crystal; symmetry; method; result
Mg3WO6; R3; ML-r²SCAN+rVV10; predicted energy gap 3.8 eV
Na2HfF6 (sodium hexafluorohafnate(IV)); P42/mnm; ML-r²SCAN+U; effective mass (holes) 8 m_0